Surrogate-model predictions for possibly hypothetical materials (not calculations):

Within ML-r2SCAN+rVV10, amorphous Ti71La29 oxide (remark: a learned potential made the glass) is found to have a Young's modulus of 106 GPa.

Within ML-r2SCAN+rVV10 with HSE06 band edges, Au(001) on BaWO4(001) is found to have an electron barrier of 2.79 eV.

Within ML-DFT-r2SCAN, the Al(Ta) alloy at 400 K is found to have a free energy of segregation to grain boundaries of -0.33 eV.

Within ML-DFT-HSE06, monoclinic SrAgAuGeSe4 (#5) is found to have an estimated band gap of 0.81 eV.

Within ML-r2SCAN+rVV10, the orthorhombic Ba8NaTl7I24(010) surface (#63) is found to have a surface energy of 0.22 J/m².

Within ML-DFT-r2SCAN, the rhombohedral YTaSi2(0001) surface (#166) is found to have a work function of 2.61 eV.

Within ML-r2SCAN+rVV10, orthorhombic Ge3Ir2Br6F12 (#69) (remark: without LO-TO splitting) is found to have a top optical phonon of 678 cm⁻¹.

a rock-salt LiI(100)/cubic SrTiO3(110) heterostructure, coincidence cell 3 was studied in ML-r2SCAN+rVV10 with HSE06 band edges, where its valence offset (film less substrate) equals 1.44 eV.